# Predictions of a model fitted to DFT for real and hypothetical materials

With ML-DFT (r2SCAN), we obtain for Rb2NpO2Br4 (C2/m) a shear modulus of 6.2 GPa. Calculations on Si-terminated La2SiO5(010) (X1 oxyorthosilicate structure) covered by Ag(111) with ML-r2SCAN+rVV10 with HSE06 band edges yield an electron barrier height of 2.43 eV. Calculations on a (10-12)-oriented hexagonal Tc8BC surface (P-6m2) with ML-DFT (PBEsol) yield a specific surface energy of 3.22 J m⁻². With ML-DFT (r2SCAN), we obtain for cubic Y3Pd4Al4 (Fm-3m) a compression modulus of 107 GPa. Calculations on Ca5Ag3 on AlN(10-10) with ML-DFT (r2SCAN) yield a γ_int of 1.33 J m⁻². Calculations on the (100) surface of Li10Te19 (P42/n) with an ML model of the study of adsorption in HSE06+D4 (starting from r2SCAN+rVV10's structures) yield a ΔE_ads of S (HSE06-D4) of 0.05 eV. With ML-r2SCAN+rVV10 with HSE06 band edges, we obtain for a film of KMgF3(100) on Cs2O(10-14) a barrier height for holes going from the film to the substrate of -4.89 eV. With ML-DFT (r2SCAN), we obtain for IrRu on amorphous Al2O3 with 4.5 O/nm² between them (remark: a learned potential made the glass; this method failed a lab check) a metal gate effective work function of 5.59 eV. With ML-DFT (r2SCAN), we obtain for a-Al2O3 covered by Be3Ta, interfacial oxygen 4.5 nm⁻² (remark: a learned potential made the glass; this method failed a lab check) a metal gate effective work function of 3.87 eV. With ML-DFT (r2SCAN), we obtain for amorphous SiO2/HfO2 with an oxide layer of 75% Na and 25% Te (remark: a learned potential made the glass; this method failed a lab check; the HfO2 is largely crystalline) a ΔVth of -1.372 V. With ML-DFT (r2SCAN), we obtain for AlTeOxNy glass (Al:Te = 57:43, O:N = 79:21) (remark: a learned potential made the glass) an estimated band gap including tail states of 2.26 eV. Calculations on ErSi on N-terminated diamond(001) with ML-r2SCAN with HSE06 band edges (remark: this method failed a lab check; 4f levels left out) yield an electron barrier height of 3.42 eV. With ML-DFT (r2SCAN), we obtain for Ti3SiC2 on Si(001), with segregated N a γ_int of 0.31 J m⁻². With ML-r2SCAN with HSE06 band edges, we obtain for a hydrogen substitutional on oxygen (H_O) in scheelite-type KIO4 (remark: further charges may be stable) a charge-state transition level (+/0) referenced to the VBM of 2.53 eV. With ML-r2SCAN+rVV10, we obtain for orthorhombic CsNbWO5F2 (Pmm2) an estimated energy band gap of 2.74 eV. Calculations on a film of NaCl(100) on BaF2(110) with ML-r2SCAN+rVV10 (remark: this method failed a lab check) yield a work of separation per unit area of 0.37 J m⁻². With ML-r2SCAN+D3, we obtain for Ge0.39Te0.13Se0.48 glass (remark: a learned potential made the glass) an estimated energy gap excluding band tails of 1.36 eV. Calculations on the (012) surface of LaPdCu (Pmma) with ML-DFT (r2SCAN) yield a vacuum work function of 3.09 eV. With ML-r2SCAN+rVV10, we obtain for Li2TcBr4F2 (I4/mmm) an electron band mass of 8.5 m0. With ML-hybrid DFT (HSE06), we obtain for tetragonal PdGe2O6 (P42/mnm) an estimated energy band gap of 2.41 eV. With ML-DFT (r2SCAN), we obtain for orthorhombic Mg2ZrO4 (Pbam) an effective mass (holes) of 2.20 m0. With ML-r2SCAN with HSE06's shift, we obtain for Si0.65Sr0.22B0.13O1.715 glass (remark: a learned potential made the glass; this method failed a lab check) an estimated Tauc gap of 6.62 eV. With ML-hybrid DFT (HSE06), we obtain for trigonal CuZn3C2 (P3m1) an estimated energy band gap of 0.00 eV. With ML-DFT (r2SCAN), we obtain for Ti3Nb on amorphous ZrO2 with 4.5 O/nm² between them (remark: a learned potential made the glass; this method failed a lab check) a metal gate effective work function of 3.69 eV. With ML-r2SCAN with HSE06 band edges, we obtain for a zirconium self-interstitial (Zr_i) in tetragonal ZrSiO4 (I41/amd) (in the growth regime where the defect forms most readily) (remark: further charges may be stable) an E_form (EF at midgap) of 4.00 eV. Calculations on C on O's site in Mg2SiO4 (Pnma) with ML-hybrid DFT (HSE06) (remark: further charges may be stable) yield a charge-state transition level (+/0) referenced to the VBM of 2.63 eV. With ML-DFT (r2SCAN), we obtain for W2FeMg (P4/mmm) a formation energy from the elements of 0.24 eV atom⁻¹. With ML-DFT (r2SCAN), we obtain for a neutral arsenic vacancy (V_As) in monoclinic As5Se20S9O6 (Pc) (As-rich) a formation enthalpy of 1.15 eV. With ML-r2SCAN+rVV10, we obtain for CaZrO3(001) (orthorhombic perovskite structure) covered by TiN(001) (remark: this method failed a lab check) an interface separation energy of 1.39 J m⁻². Calculations on Cu(100) deposited on ScAlO3(100), fit 3 with ML-r2SCAN+rVV10 with HSE06 band edges (remark: this method failed a lab check) yield an electron barrier height of 2.43 eV. Calculations on monoclinic C4H4BrN2O3K (P21/c) with ML-r2SCAN+rVV10 yield an effective mass (holes) of 12.7 m0. Calculations on B–C–N–H glass (42 at.% B, 37 at.% C, 14 at.% N and 7 at.% H, mass density 2.817 g cm⁻³) with ML-r2SCAN+rVV10 (remark: a learned potential made the glass) yield a formation energy E_f of 0.09 eV atom⁻¹.